ML-r2SCAN predicts that V2MnGa (Ama2, no. 40) has a fractional change in magnetic moment per fractional change in volume of 2.17.
ML-r2SCAN+U+rVV10 gives Mn5TiO12 (C2/c, no. 15) a fractional change in magnetic moment per fractional change in volume of 0.19.
ML-r2SCAN gives Ru2AgIr9 (P4/mmm, no. 123) a fractional change in magnetic moment per fractional change in volume of 7.27.
ML-r2SCAN predicts that V2MnIn (Ama2, no. 40) has a fractional change in magnetic moment per fractional change in volume of 1.29.
ML-r2SCAN+U gives CaNi3Fe4Ga12 (Im-3) a fractional change in magnetic moment per fractional change in volume of 1.56.
ML-r2SCAN+U gives CaMg2Ti2V3CdO14 (Fmm2, no. 42) a fractional change in magnetic moment per fractional change in volume of 0.43.
ML-r2SCAN+rVV10 gives MnSn3Te7 (Cccm) a fractional change in magnetic moment per fractional change in volume of 0.15.
ML-r2SCAN+U gives AgFe2(CN4)3 (R-3c, no. 167) a fractional change in magnetic moment per fractional change in volume of 0.48.